Calculated results with some random noise added

* polar orthorhombic HfO2 (space group Pca21), 1NN complex of C on the O sublattice with substitutional Y on the Hf site: approximate HSE06 (remark: the host may rearrange around C_O–Y_Hf(+3)) +3/+1 thermodynamic level (from VBM) 3.38 eV
* monoclinic ZrO2 (space group P21/c), Ti_Zr substitutional defect in the first coordination shell of the C_O substitutional defect: approximate HSE06 (remark: some electrons of C_O–Ti_Zr(-3) may be the host's own) -2/-3 level relative to the VBM 4.72 eV
* HfZrO4 (space group Pc), La_Zr-Mg_Hf pair, an ordered alloy: approximate HSE06 (remark: the host may rearrange around La_Zr–Mg_Hf(+1); the host may rearrange around La_Zr–Mg_Hf(0)) transition level above valence band (+1/0) 0.94 eV
* silicon, substitutional selenium on the silicon sublattice beside antimony at a silicon site: approximate HSE06 transition level above valence band (+2/+1) -0.16 eV
* β-Si3N4, nearest-neighbour pair of substitutional B on the Si site and one P atom in place of a host Si atom: approximate HSE06 (remark: some electrons of B_Si–P_Si(-4) may be the host's own; B_Si–P_Si(-4) may not be converged) thermodynamic -2/-4 level above the valence band 5.53 eV
* zinc-blende CdTe, single Te vacancy and substitutional P on the Te site side by side: approximate HSE06 (remark: the host may rearrange around P_Te–v_Te(-1)) location of ε(+1/-1) above the valence band edge 1.23 eV
* MgO (space group Fm-3m), nearest-neighbour configuration of one Al atom in place of a host Mg atom and a single Mg vacancy: approximate HSE06 location of ε(+1/0) above the valence band edge 0.47 eV
* 4H-SiC, complex of the C_Si substitutional defect and a vacancy left by a missing Si atom at nearest-neighbour separation: approximate HSE06 (remark: C_Si–v_Si(+1) can rearrange into a lower defect; C_Si–v_Si can rearrange into a lower defect) transition level for +1/0 relative to the VBM 0.91 eV